Estimates, from a fitted model

Table. ML-estimated highest phonon frequency [meV].
LaTe₃In = 21.3
Ho0.5Sm0.5 = 15.4
V₄Cu₉Br₂O₁₈ = 112
SnPtSe4 = 29.4
GdNiAsO = 56.7
BrNaO₆Sr₂ = 90.8
ZrTa₂Si₃ = 56.0
Zn2Re3O8 (space group C2/c) = 96.2